Neural-network predictions (not calculations)

Co₄Ta₂O₉ (No. 2), neutral oxygen vacancy (V_O), oxygen chemical potential at its upper limit by ML-DFT-r2SCAN => E_form 5.10 eV
Sr₂RhIr₃Ge₄ (No. 115) by ML-r2SCAN, quasi-harmonic to first order => average linear CTE at 300 K (r2SCAN) 10.0 ppm/K
AuPN₂ (No. 122), gold vacancy (V_Au) by ML-r2SCAN with HSE06 band edges (remark: further charges may be stable) => (0/-) acceptor level above the valence band 0.37 eV
SrIn₂P₂(101̄2) on AgAlO₂(112̄0) by ML-r2SCAN+rVV10 with HSE06 band edges => VBO (SrIn₂P₂ − AgAlO₂) 2.37 eV
La₅Pb₃Hf (No. 193), (112̄1) facet by ML-DFT-r2SCAN => surface energy per unit area 0.86 J/m2
HfCo₄Cu (No. 216) by ML-DFT-r2SCAN => unscreened plasma frequency 3.97 eV
Sc4C2I5 (C2/m) by ML-r2SCAN+rVV10 => heat of formation -1.15 eV/atom
a-SiO₂/a-HfO₂ heterostructure with a ternary oxide interlayer of 50 cation% Ba and 50 cation% La by ML-DFT-r2SCAN (remark: a learned potential made the glass; this method failed a lab check; the HfO2 is largely crystalline) => shift in threshold voltage -1.063 V
Ca₂₀Nb₃Pd₁₀Pt₁₅W₂ (No. 47) by ML-DFT-r2SCAN => bulk modulus 86 GPa
amorphous Ti72B15Li13 by ML-DFT-r2SCAN (remark: a learned potential made the glass; the modulus is about 15% above a fully relaxed glass's) => modulus of elasticity 95 GPa
Rh4Ga3Sn (P4/mmm), (001) surface by ML-RPBE => RPBE E_ad(CO) -0.20 eV
Fr₄Sn₂Br₃F₉ (No. 99), temperature: 300 by ML-DFT-r2SCAN => directionally averaged lattice thermal conductivity κ_l at 300 K for a monoisotopic composition (Peierls–Boltzmann equation, r2SCAN) 0.45 W m⁻¹ K⁻¹